Estimated by a model fitted to DFT

[surrogate r2SCAN+rVV10] P6/mmm ScB2(10-11) on Fm-3m CaSe(100) (remark: this method failed a lab check: work of separation): ideal work of separation (W_sep) = 0.82 J/m^2
[surrogate r2SCAN+rVV10] SrCaGe(100) (Pnma) covered by Zn(0001) (P6_3/mmc) (remark: this method failed a lab check: work of separation): ideal work of separation (W_sep) = 1.13 J/m^2